compound & space group & functional & reflectance (450 nm) [%] \\
\hline
Sc$_{3}$RhIn$_{2}$Al$_{3}$ & P-62m & ML-r2SCAN & 46.2 \\
YHfGe$_{2}$N$_{4}$ & R3m & ML-r2SCAN & 22.7 \\
HfVIn & P-62m & ML-r2SCAN & 49.9 \\
CuAuN$_{2}$ & P2/m & ML-r2SCAN & 37.6 \\
TaNi$_{9}$Ge$_{2}$ & Pm & ML-r2SCAN & 54.7 \\
La$_{2}$Mn$_{4}$Ga$_{2}$NiRu & I-4m2 & ML-r2SCAN & 51.4 \\
Mo$_{7}$C$_{2}$ & R-3 & ML-r2SCAN & 57.6 \\
UIr3Si2 & P6/mmm & ML-r2SCAN & 48.8 \\
BaCrFeP$_{2}$ & I-4m2 & ML-r2SCAN & 34.8 \\
CaNiSiAl$_{2}$ & P4mm & ML-r2SCAN & 50.0 \\
Ti3Fe3Sb8Pt2Rh & Cmcm & ML-r2SCAN & 51.6 \\
Bi$_{2}$VO$_{4}$ & C2/m & ML-r2SCAN+U & 20.9 \\
AlZn$_{3}$In$_{3}$Fe & P-62m & ML-r2SCAN & 73.6 \\
CaNiCoGa$_{2}$ & P4$_{2}$/mmc & ML-r2SCAN & 50.2 \\
Ti$_{3}$Zn$_{2}$ & I4/mmm & ML-r2SCAN & 52.1 \\
VMnGaC & Pbcn & ML-r2SCAN & 48.6 \\